Machine-learning estimates, not calculations

4H-SiC, Mo_Si substitution next to oxygen substituting for carbon by ML-predicted HSE06 => pair binding energy (Mo_Si(0) + O_C(+1) → Mo_Si–O_C(+1)) 1.68 eV
monoclinic HfO2, Li_Hf-O_i complex by estimated HSE06 => fixed-charge binding energy for Li_Hf(-3) + O_i(0) → Li_Hf–O_i(-3) 0.8 eV
bixbyite In2O3, O_i interstitial beside O on the In site by estimated HSE06 => binding energy for E_F pinned at mid-gap 1.52 eV
zinc-blende GaAs (F-43m), nearest-neighbour pair of Se at a site normally held by As and the F_As substitutional defect by ML-predicted HSE06 => charge-neutral pair binding energy 0.48 eV
rutile GeO2, scandium substituting for germanium beside an aluminum atom occupying a germanium site by estimated HSE06 => pair binding energy (Al_Ge(-1) + Sc_Ge(-1) → Al_Ge–Sc_Ge(-2)) -0.41 eV
diamond-cubic germanium (No. 227), pair made of interstitial vanadium and a substitutional In impurity by estimated HSE06 => binding energy (positive if they attract) (In_Ge(-1) + vanadium_i(+2) → In_Ge–vanadium_i(+1)) 0.81 eV
cubic diamond (C), As replacing a C atom paired with an extra, interstitial Mn atom by ML-HSE06 => neutral binding energy 2.45 eV
orthorhombic Si2N2O, complex of a F atom occupying a N site and a Cr interstitial by surrogate HSE06 => binding energy (positive if they attract) (F_N(0) + Cr_i(+1) → F_N–Cr_i(+1)) 0.97 eV
diamond cubic Si (Fd-3m), first-neighbour pair formed by a single Ag atom replacing Si and Te on the Si sublattice by ML-estimated HSE06 => binding energy at E_F = mid-gap 1.68 eV
h-BN, complex of a single Ge atom replacing B and the F-on-N substitution at nearest-neighbour separation by estimated HSE06 => binding energy (Fermi level at the valence band's top) -1.6 eV
zinc-blende InP (F-43m), Ga on the P sublattice and S on the P sublattice side by side by estimated HSE06 => reaction energy gain for Ga_P(-2) + S_P(+1) → Ga_P–S_P(-1) 0.55 eV
β-Si3N4, silicon substituting for nitrogen beside a Cd_Si substitution by ML-estimated HSE06 => complex binding energy for total charge +1 4.81 eV
monoclinic ZrO2 (P21/c), Cl_i interstitial beside substitutional barium on the zirconium sublattice by ML-estimated HSE06 => fixed-charge binding energy (q = -2) 0.68 eV
zircon (ZrSiO4), C_O-Cu_i pair by surrogate HSE06 => fixed-charge binding energy for C_O(-2) + Cu_i(-1) → C_O–Cu_i(-3) 0.38 eV
wurtzite GaN (P63mc), Hf_Ga-Hf_Ga complex by estimated HSE06 => binding energy of the +1 complex -0.17 eV
In0.5Ga0.5As, with In and Ga in alternate (001) planes (the real alloy is mostly random), Zn at a site normally held by Ga as a nearest neighbour of substitutional Mg on the Ga site by estimated HSE06 => binding energy in the neutral charge state -0.06 eV
anatase TiO2, nearest-neighbor pair of the O vacancy and Si substituting for Ti by ML-predicted HSE06 => binding energy (positive if they attract) (Si_Ti(0) + v_O(+2) → Si_Ti–v_O(+2)) 0.28 eV
hexagonal La2O3, P in place of one La atom next to Y at a La site by ML-HSE06 => pair binding energy for a Fermi level at mid-gap 0.32 eV
low quartz (SiO2), N substituting for O paired with Se replacing an O atom by ML-predicted HSE06 => equilibrium binding energy at mid-gap 0.22 eV
zinc-blende SiGe, nearest-neighbor pair of interstitial F and Au at a Ge site, an ordered alloy by estimated HSE06 => binding energy (positive if they attract) (between neutral defects) 1.17 eV
HfZrO4 (Pc), W_Hf-V_Hf pair, an ordered alloy by surrogate HSE06 => binding energy (Fermi level at the conduction band's bottom) -1.49 eV
alpha-Al2O3 (R-3c), nearest-neighbour configuration of C at a site normally held by Al and the P-on-O substitution by ML-estimated HSE06 => binding energy associated with C_Al(+1) + P_O(+3) → C_Al–P_O(+4) 2.88 eV
β-Ga2O3, Ga interstitial and an extra O atom between lattice sites on neighbouring sites by ML-HSE06 => fixed-charge binding energy for Ga_i(+3) + O_i(0) → Ga_i–O_i(+3) 0.46 eV
2H-MoS2 (P63/mmc), Se at a site normally held by S as a nearest neighbour of P on the S sublattice by ML-predicted HSE06 => binding energy associated with P_S(-1) + Se_S(0) → P_S–Se_S(-1) -0.04 eV